Surrogate-model predictions

According to ML-r²SCAN+rVV10, bcc Li(110) grown on orthorhombic Pd3S(001) has a work of separation of 3 J m⁻².
At the ML-r²SCAN+rVV10 level, rhombohedral PdCoO2(01-12) grown on orthorhombic NiGe(011) shows a work of separation of 1.7 J m⁻².
According to ML-r²SCAN+rVV10, MAX-phase V2GaC(0001) grown on CsCl-type TmTl(111) has a work of separation of 3 J m⁻².
According to ML-r²SCAN+rVV10, hexagonal Cd(10-11) grown on cubic Mo3Ga(111) has a work of separation of 2.8 J m⁻².
At the ML-r²SCAN+rVV10 level, cubic FeCo(110) grown on trigonal SnS2(0001) (remark: this method failed a lab check: work of separation) shows a work of separation of 2.3 J m⁻².
According to ML-r²SCAN+rVV10, hexagonal YB2(10-11) grown on cubic Nb3Al2C(100) has a work of separation of 3.9 J m⁻².
According to ML-r²SCAN+rVV10, orthorhombic FeAl3Si2(001) grown on cubic LiBr(100) (remark: this method failed a lab check: work of separation) has a work of separation of 0.4 J m⁻².
According to ML-r²SCAN+rVV10, P213 ZrOS(110) on I-42d ZnSnP2(110) has a work of separation of 1.3 J m⁻².
At the ML-r²SCAN+rVV10 level, Fm-3m Co2MnGa(100) on P42/mnm IrO2(110) shows a work of separation of 4 J m⁻².
At the ML-r²SCAN+rVV10 level, rhombohedral Y2C(0001) grown on SnSe(010) [Cmcm] (remark: this method failed a lab check: work of separation) shows a work of separation of 1.9 J m⁻².
At the ML-r²SCAN+rVV10 level, tetragonal Cr5B3(001) grown on hexagonal Ru(10-10) shows a work of separation of 6.3 J m⁻².
According to ML-r²SCAN+rVV10, tetragonal Nb3B2(111) grown on β-Ta2N(0001) has a work of separation of 5.6 J m⁻².